Machine-learning estimates, not calculations

GaN, Ca-for-Ga substitution next to an Y-for-Ga substitution; ML-predicted hybrid DFT (HSE06); association energy (energy released on pairing) for Ca_Ga′ + Y_Ga^{×} -> (Ca_Ga–Y_Ga)′ -0.07 eV
bixbyite In2O3 in Ia-3, Na-for-In substitution next to interstitial Co; estimated hybrid DFT (HSE06); association energy (energy released on pairing) for Na_In^{×} + Co_i^{••} -> (Na_In–Co_i)^{••} 2.37 eV
alpha-quartz SiO2 in P3221, P on Si's site next to interstitial H; ML-predicted hybrid DFT (HSE06); association energy (energy released on pairing) for P_Si^{•} + H_i′ -> (P_Si–H_i)^{×} 2.45 eV
ferroelectric orthorhombic HfO2, Li-for-Hf substitution next to a Mg-for-Hf substitution; surrogate hybrid DFT (HSE06); association energy (energy released on pairing) for Li_Hf^{×} + Mg_Hf^{×} -> (Li_Hf–Mg_Hf)^{×} 1.54 eV